# Neural-network predictions for known or invented materials (not simulated directly)

Crystal & Space group & Case & Functional & Remark & Result \\
\hline
RbY3In2Se6 & I4mm & - & ML-r2SCAN and r2SCAN+rVV10 & - & static k value 25 \\
amorphous Zr70Ti19Al11 oxynitride with 28% N & - & - & ML-r2SCAN with HSE06's shift & a learned potential made the glass; this method failed a lab check & predicted Tauc-plot optical bandgap 3.4 eV \\
RbY3Ag5H3(021) surface & No. 5 & - & ML-r2SCAN meta-GGA & - & workfunction 2.9 eV \\
junction between Ga0.0625In0.9375As and AlSb, strained to InAs (001) & - & - & ML-HSE06+SOC & this method failed a lab check & VBO (In0.9375Ga0.0625As relative to AlSb) -0.2 eV \\
junction between Si0.1875Ge0.75Sn0.0625 and Mg0.8125Zn0.1875S, strained to Ge (001) & - & - & ML-HSE06+SOC & this method failed a lab check & VBO (Si0.1875Ge0.75Sn0.0625 relative to Zn0.1875Mg0.8125S) 2.5 eV \\
amorphous Si61P33Ti6 oxide & - & - & ML-HSE06 hybrid DFT & a learned potential made the glass & predicted electronic band gap taking tail states into account 4.9 eV \\
BaCrN3 & P21/m & - & ML-r2SCAN meta-GGA & - & Drude plasma frequency 1.3 eV \\
Nd3Ta4Ti3Cu2Se2O19 & No. 11 & - & ML-r2SCAN+U & - & hole effective mass 12 m₀ \\
Zr5Ta3N12(10-1) surface & No. 6 & - & ML-r2SCAN meta-GGA & - & γ_surf 1.5 J/m² \\
Ba2MnZrS5 & No. 10 & - & ML-r2SCAN+rVV10 & - & E_f -2.0 eV per atom \\
dmitryivanovite (CaAl2O4) & - & N-for-O substitution & an ML model of the study of a defect (r2SCAN, against HSE06's band edges) & further charges may be stable & defect formation energy (DFE) with EF at the center of the band gap, under defect-favoring growth conditions 2.4 eV \\
Ta3S4 & No. 166 & - & ML-r2SCAN+rVV10 & - & mean linear CTE at 300 K 9 ppm/K \\